Estimates, from a fitted model

Columns: ML-estimated band gap energy [electron volts]; ML-estimated thermal conductivity λ [W/(m K)]; ML-estimated Debye θ [kelvins]; ML-estimated melting point [K]; ML-estimated bulk modulus [GPa]
InAs0.14Sb0.86 (#216) 0.13 5.6 210 836 49.3
Sr0.9Pb0.1SnO3 4.05 3.05 500 2005 162
Ba1 Ge1 N2 3.27 5.9 340 1734 102
Al0.4Ga0.6Sb 1.12 13.7 280 1006 58
K0.8In0.9Sn0.2Se2 2.08 0.60 170 1012 20.6
In3 Se6 Tb1 1.00 0.69 200 1269 49.3
B1 Cu1 Li4 O7 V1 2.47 2.54 520 1206 71
Hg3Bi2(SeF4)2 3.16 0.62 170 833 41.7
K1 O6 Sc1 Te2 (#62) 4.09 1.53 290 1210 37.5
AgNb0.94Sb0.06O3 2.76 1.62 380 1403 147
Zn2.76Cd0.24Sb2 0.46 1.51 210 871 51
Cl4 I2 Li2 Pd1 1.37 1.26 170 543 19.6
K2Hg2S3 2.56 0.69 150 902 21.2
HoFe0.27Cr0.73O3 2.17 3.10 500 2243 193
BaLu2BeO5 5.43 2.25 390 2150 141
Ge1 Se3 Tl2 1.40 0.407 130 734 19.8
Al2 Ba4 S5 Te2 (#127) 2.75 0.83 220 1524 39.4
B1 Ba3 C1 Cl2 N1 2.20 1.30 210 1286 36.6
Cs3 O32 Se4 Ta9 3.81 1.90 310 1502 77
Ag3 Ca3 Dy2 Rb1 Te8 1.45 0.69 180 1348 34.9
Cu1 I1 Se1 Sr1 (#129) 2.63 0.80 180 1175 37.2
Ge0.08Sn0.92S 1.16 0.98 220 975 33.6
Ni1 O6 Ti1 Y2 2.50 2.79 530 2213 172
Bi1 K3 S4 Zn1 2.26 0.68 210 1065 23.7
Bi13 Cu9 Se24 0.59 0.72 170 919 45.6
Nb2S4I0.25Br0.75 0.91 1.75 240 1357 38.5
Fe0.96In0.04Au3O6 1.57 6.6 280 1165 129
Hf0.96Fe0.04S2 1.95 6.7 230 1792 39.5
Mg2NCl0.4I0.6 3.33 3.01 390 1472 71
Ca1 Cu3 O12 Si2 Ti2 2.12 2.95 650 1684 186
Cs0.2Rb0.8Cl 8.07 1.19 160 933 16.7
Cu0.37Ir0.63O2 0.36 12.9 400 1321 221